Surrogate-model predictions

compound, space group, system, method, remark, result
zircon-type HfSiO4, -, Sn on Hf's site next to Zr on Hf's site, estimated HSE06, shallow levels aren't counted, +1/0 ionization level above the VBM 0.11 eV
zinc-blende ZnS, F-43m, W on Zn's site next to Zr on Zn's site, estimated HSE06, shallow levels aren't counted, ε(+1/0) above the valence band maximum 2.24 eV